A fitted model's guesses (not first-principles results):

We ran ML-DFT-r2SCAN on orthorhombic Ca$_2$CoFeO$_5$ [Ima2, #46] and found that its hole mass is 0.8 m_e.
We ran ML-r²SCAN+rVV10 on orthorhombic C$_4$H$_7$MoO$_5$ [Cmcm, #63] and found that its hole mass is 10 m_e.
When monoclinic Ge$_5$Bi$_6$Sb$_4$Se$_{25}$ [P2$_1$/c, #14] is calculated with ML-DFT-r2SCAN, the hole mass is 1.6 m_e.
When C11H11CdNO5 [P-1] is calculated with ML-r²SCAN+rVV10, the hole mass is 10 m_e.
When triclinic Mg$_{15}$Cr$_6$Mo$_7$O$_{51}$ [P$\bar{1}$, #2] is calculated with ML-r²SCAN+U, the hole mass is 16 m_e.
We ran ML-DFT-r2SCAN on monoclinic Na$_{16}$Th$_7$TiH$_6$F$_{42}$ [P2$_1$, #4] and found that its hole mass is 46 m_e.
When triclinic SrMg$_3$As$_2$S$_7$ [P1, #1] is calculated with ML-DFT-r2SCAN, the hole mass is 2.2 m_e.
When triclinic Y$_6$TlZnRhBr$_{13}$ [P$\bar{1}$, #2] is calculated with ML-r²SCAN+rVV10, the hole mass is 3 m_e.
When trigonal Rb$_2$IrF$_6$ [P$\bar{3}$m1, #164] is calculated with ML-DFT-r2SCAN, the hole mass is 22 m_e.
We ran ML-r²SCAN+rVV10 on Li3NpV2S6 [C2/m] and found that its hole mass is 3 m_e.
We ran ML-r²SCAN+rVV10 on Sr3BiBr3 [P-1] and found that its hole mass is 0.8 m_e.
We ran ML-r²SCAN+rVV10 on Ba4Ti3O10 [I4/mmm] and found that its hole mass is 2.6 m_e.
When C9H8N3O5SV [P21/m] is calculated with ML-r²SCAN+rVV10, the hole mass is 4 m_e.
We ran ML-r²SCAN+rVV10, averaged at 300 K on K3Y3TeW6O26 [C2/m] and found that its mean hole mass is 9 mₑ.
When rhombohedral GaBiO$_3$ [R$\bar{3}$, #148] is calculated with ML-DFT-r2SCAN, the hole mass is 1.8 m_e.
When rhombohedral Y(HCO$_2$)$_3$ [R3m, #160] is calculated with ML-DFT-r2SCAN, the hole mass is 2.2 m_e.